The following values are all machine-learning estimates of the named functional's results, rather than calculations or measurements. Some random noise has been added.

The table lists the ML-HSE06 association energy (neutral defects, positive if bound) for a nearest-neighbor Cu_Ge–H_Ge pair in diamond-cubic Ge as 1.19 eV.
[ML-HSE06] The defect-pair binding energy (all species neutral, positive for attraction) for the first-neighbour pair formed by the Al adatom and a single Li atom replacing Te in 1L MoTe<sub>2</sub> is 1.8 eV.
In this work, the pair binding energy for neutral pair from neutral constituents (positive means attraction) for a defect pair of a Na atom occupying a Ga lattice site and Hf at an interstitial site in beta-Ga2O3 (C2/m) at the ML-HSE06 level is 7.39 eV.
In the ML-r2SCAN description of the In (101)-on-Al-terminated AlB<sub>2</sub> (0001) interface carrying F at 0.86 monolayer coverage (remark: not checked against measurements), the work of adhesion (energy per area to part the interface into relaxed surfaces, leaving the impurity where the energy is lower) is about 0.5 J/m².
For a system consisting of V<sub>5</sub>Si<sub>3</sub> on SiGe (110) with substitutional Te at the interface (remark: an idealized interface), the ML-r2SCAN solute segregation energy (energy with the dopant at its preferred interface site less that with it in the semiconductor) is -2.3 eV.
Evaluating the binding energy (positive if they attract) (between neutral defects) for Ru on Si's site next to interstitial Pd in diamond cubic Si (Fd-3m) with ML-HSE06 gives about 1.10 eV.
Here the overall cluster binding energy (all species neutral, positive when more stable than the fully separated parts) for a cluster of two Sn and two Te substituted next to a vacancy in diamond cubic Si is given by ML-HSE06 as about 7.2 eV.
In this work, the binding energy (energy released when two neutral defects form a neutral pair) for a single W adatom and the Na adatom side by side in 1L WS<sub>2</sub> at the ML-HSE06 level is 0.10 eV.
Result for interstitial Ni at the TiGe<sub>2</sub> (C54)/SiGe (001) interface (remark: an idealized interface), ML-r2SCAN level, segregation energy (minimum dopant energy over interface sites minus its energy within the semiconductor): -1.52 eV.
In the case of the complex formed when interstitial Ta joins a monovacancy with three In substituted in its first shell in α-germanium, the interstitial trapping energy (energy before capture minus energy after, neutral charge states throughout) from ML-HSE06 is 2.1 eV.
In the case of Cl_{O}–N_{i} in Cu2O (Pn-3m), the binding energy (positive if they attract) (between neutral defects) from ML-HSE06 is 2.7 eV.
The ML-r2SCAN prediction for the work of separation (relaxed separated slabs minus the joined interface, per unit area, with the impurity on its preferred side) of the Pd (001)/PdCoO<sub>2</sub> (01-12) interface with B at an areal density of 7.3 nm^-2 (remark: not checked against measurements) is 1.5 J/m².
ML-HSE06 | Ca on Hf's site next to Cu on Hf's site in monoclinic HfO2 (P21/c) | complex binding energy (positive = bound) for neutral defects | -0.3 eV
The binding energy (isolated defects minus complex) for neutral pair from neutral constituents that ML-HSE06 assigns to carbon in an interstitial position paired with zinc in an interstitial position (Cᵢ–Znᵢ) in diamond-cubic germanium (Fd3̄m) is about 1.47 eV.
